1. K2GeSe3 in P21/c, (010) surface: ML-r2SCAN surface formation energy 0.17 J/m^2
2. tetragonal CuMgSi in No. 129, (111) facet: ML-PBEsol surface formation energy 1.07 J/m^2
3. triclinic GaIn4Zn4La3S16 in No. 1, (011) facet: ML-r2SCAN+rVV10 surface formation energy 0.70 J/m^2
4. orthorhombic C4H8ClLiO2 in No. 19, (001) facet: ML-r2SCAN surface formation energy 0.11 J/m^2
5. ReNiGa2 in P4/mmm, (101) surface: ML-r2SCAN surface formation energy 1.60 J/m^2
6. trigonal Zn2SrSi2 in No. 164, (10-11) facet: ML-r2SCAN surface formation energy 0.65 J/m^2
7. monoclinic Ga2ZnMg8 in No. 12, (11-1) facet: ML-r2SCAN surface formation energy 0.73 J/m^2
8. orthorhombic FeGeS2 in No. 57, (110) facet: ML-r2SCAN+rVV10 surface formation energy 0.50 J/m^2
9. orthorhombic BiHg2Pt in No. 64, (010) facet: ML-PBEsol surface formation energy 0.42 J/m^2
10. hexagonal VSc3N4 in No. 194, (11-22) facet: ML-r2SCAN surface formation energy 2.12 J/m^2
11. orthorhombic AlAu14Cr in No. 38, (011) facet: ML-r2SCAN+rVV10 surface formation energy 1.25 J/m^2
12. tetragonal Sn16Cd8Be7BaP32 in No. 81, (211) facet: ML-r2SCAN surface formation energy 0.78 J/m^2
13. orthorhombic In2Ba5 in No. 72, (001) facet: ML-r2SCAN surface formation energy 0.41 J/m^2
14. tetragonal Bi2PtRuZr2 in No. 122, (110) facet: ML-r2SCAN surface formation energy 1.45 J/m^2
15. cubic Ga3MgCo4 in No. 229, (110) facet: ML-r2SCAN surface formation energy 1.69 J/m^2
16. tetragonal SmCuSr2O3Se in No. 129, (100) facet: ML-r2SCAN surface formation energy 0.84 J/m^2
17. NiRh2ZnC in P4/mmm, (210) surface: ML-r2SCAN surface formation energy 1.97 J/m^2
18. hexagonal IrMo in No. 187, (10-10) facet: ML-r2SCAN surface formation energy 2.92 J/m^2
19. CaCu2Se2 in P-3m1, (01-13) surface: ML-r2SCAN surface formation energy 0.39 J/m^2
20. orthorhombic BiV2Si in No. 57, (010) facet: ML-r2SCAN surface formation energy 0.84 J/m^2
21. tetragonal SnNb5S2 in No. 140, (112) facet: ML-r2SCAN surface formation energy 1.42 J/m^2
22. rhombohedral RuAl3O6 in No. 146, (0001) facet: ML-r2SCAN surface formation energy 1.67 J/m^2
23. orthorhombic In9Mg2La3 in No. 71, (001) facet: ML-r2SCAN surface formation energy 0.77 J/m^2
24. tetragonal ZrLu2O5 in No. 119, (100) facet: ML-r2SCAN+rVV10 surface formation energy 1.22 J/m^2
25. orthorhombic RhTa5 in No. 65, (131) facet: ML-r2SCAN surface formation energy 2.66 J/m^2
26. tetragonal SnPtNiO6 in No. 102, (110) facet: ML-r2SCAN surface formation energy 1.14 J/m^2
27. orthorhombic Zr2Sc6NaN9 in No. 65, (010) facet: ML-r2SCAN surface formation energy 1.17 J/m^2
28. tetragonal AlN2P in No. 122, (112) facet: ML-r2SCAN surface formation energy 1.54 J/m^2
29. rhombohedral Gd4Ba3O9 in No. 166, (10-17) facet: ML-r2SCAN surface formation energy 0.91 J/m^2
30. monoclinic Ra3BaO4 in No. 12, (201) facet: ML-r2SCAN surface formation energy 0.46 J/m^2
31. LaPu2Mn3C6 in Amm2, (102) surface: ML-r2SCAN surface formation energy 1.49 J/m^2
32. rhombohedral RhNi3Ti4 in No. 166, (11-20) facet: ML-r2SCAN surface formation energy 1.86 J/m^2